Calculated results with some random noise added

[approximate HSE06] monoclinic HfO2 (space group P21/c), In substituting for Hf paired with a Cu interstitial: transition level above valence band (+2/+1) = 0.81 eV